At the ML-HSE level, Sn(CO3)2 [P63cm] shows a predicted band gap of 4.76 eV.